Throughout this document, values are a machine-learned model's estimates of what the named functional would produce, not calculations or measurements. Some random noise has been added.

Here the complex binding energy (positive if bound) for neutral pair from neutral constituents for interstitial F next to interstitial Fe in zinc-blende SiGe (F-43m, an ordered alloy) is given by ML-predicted DFT-HSE06 as 0.91 eV.
The ML-predicted DFT-r2SCAN prediction for the segregation energy (final minus initial energy as the dopant leaves the semiconductor interior for the best interface site) of interstitial nickel at an interface site in the Mo3Ge/Ge(100) stack (remark: an idealized interface) is about -2.1 eV.
We consider a film of V(110) on Y2O3(110) with zirconium at a coverage of 0.17 ML at the interface (remark: this method failed a lab check: a work of adhesion's change between two substrates), for which the ML-predicted r²SCAN+rVV10 relaxed separation energy per unit area is about 2.0 J/m^2.
The ML-predicted DFT-r2SCAN value of the dopant segregation energy (positive if the dopant prefers the semiconductor interior to every interface site) for an interstitial vanadium atom at the buried interface of Pd-covered Si(110) (remark: an idealized interface) is about -2.10 eV.
Evaluating the relaxed work of separation (cost per unit area of detaching the film, with the impurity on the more favourable face) for an interface holding 0.36 ML of zirconium between Ag(111) and NiGe(111) (remark: this method has passed no lab check, and failed one on pairs that react) with ML-predicted r²SCAN+rVV10 gives 2.34 J/m^2.
The segregation energy for bismuth substituting for Si placed at the Sb-on-SiGe(100) interface (remark: an idealized interface), according to ML-predicted DFT-r2SCAN, is -1.19 eV.
Using ML-predicted DFT-HSE06, we find that the association energy (energy cost of separating the pair) for neutral defects for the vacancy-beryllium pair (V_Zn–Be_Zn) in zinc-blende ZnTe is 0.6 eV.
Property: incremental binding energy (separate cluster and interstitial minus the combined complex, all neutral); system: zirconium at an interstitial site held at a dopant-vacancy complex of composition In4V in diamond cubic silicon; ML-predicted DFT-HSE06 value: 1.13 eV.
As for the (W_i–Al_i) defect complex in baddeleyite (ZrO2), the binding energy E_b for neutral defects (energy released on pairing) with ML-predicted DFT-HSE06 comes out at -0.88 eV.
The ML-predicted DFT-r2SCAN relaxed work of separation (impurity left on the energetically preferred surface) for the Pb(001)-on-TaN-ended ε-TaN-structured TaN(11-21) interface carrying 6.7e14 atoms/cm² of carbon (remark: not checked against measurements) is 1.0 J/m^2.
The ML-predicted DFT-HSE06 result for the binding energy (positive if they attract) (between neutral defects) of S at a substitutional site paired with Br at a substitutional site in diamond-cubic Ge is 1.9 eV.
In ML-predicted DFT-r2SCAN, the minimum segregation energy (interface minus semiconductor interior, at the most favourable site) associated with substitutional arsenic located at the Si(100)/Ba (bcc) boundary (remark: an idealized interface) is about -1.0 eV.
Q: What is the ML-predicted DFT-r2SCAN segregation energy (final minus initial energy as the dopant leaves the semiconductor interior for the best interface site) for an extra hydrogen atom between lattice sites in the interfacial region of ScTaO4/Si(100) (remark: an idealized interface; a learned potential made the glass)? A: -0.64 eV.
For a system consisting of TiN(001) on tungsten carbide-structured TaN(10-10) with 14.2 atoms of silicon per square nanometre where the two meet (remark: this method has passed no lab check, and failed one on pairs that react), the ML-predicted r²SCAN+rVV10 work of separation (relaxed separated slabs minus the joined interface, per unit area, with the impurity on its preferred side) is about 1.2 J/m^2.
